Estimates, from a fitted model

# ML-estimated polycrystalline shear modulus [GPa]; ML-estimated bulk modulus B [GPa]
Rh$_{11}$SmV [I4/mmm, no. 139] 98, 214
Cs3RbMo2Cl11 6.9, 13.2
Sr2TiSi0.9Ge0.1O6 114, 178
Pb$_{0.9}$Cd$_{0.1}$F$_{2}$ 21.7, 59
AlGeN$_{4}$Sm$_{6}$ 64, 106
C$_{2}$Ta$_{3}$ 168, 299
Fe$_{2.925}$Ca$_{0.081}$Mg$_{0.0276}$Co$_{0.0414}$Al$_{1.9}$Si$_{3}$O$_{12}$ 94, 178
As$_{7}$Cd$_{6}$KSn$_{2}$ 20.8, 45.1
Ba$_{2}$FN 23.1, 49.3
Ta$_{0.92}$As$_{0.98}$P$_{0.02}$ 100, 193
IrV$_{2}$ 104, 257
Se$_{3}$Tl$_{2}$ 9.1, 22.2
Cd2Si 33.3, 63
CeMn2 32.5, 68
FLi$_{3}$O 63, 76
Y$_{6}$Al$_{1.6}$Co$_{1.4}$ 30.2, 60